Machine-learning estimates, not calculations

At the ML-r²SCAN+rVV10 level, P42/mnm ZnF2(100) on P4/nmm BaHI(001) shows a work of separation per unit area of 0.56 J/m2.

At the ML-r²SCAN+rVV10 level, tetragonal Nb₅Te₄(100) on cubic AcH₂(111) shows a work of separation per unit area of 0.6 J/m2.

According to ML-r²SCAN+rVV10, Fm-3m NdS(100) on Fm-3m PbF2(110) (remark: this method failed a lab check: work of separation) has a work of separation per unit area of 1.16 J/m2.

At the ML-r²SCAN+rVV10 level, tetragonal Nb₄N₅(100) on hexagonal InN(0001)B (remark: this method failed a lab check: work of separation) shows a work of separation per unit area of 3.03 J/m2.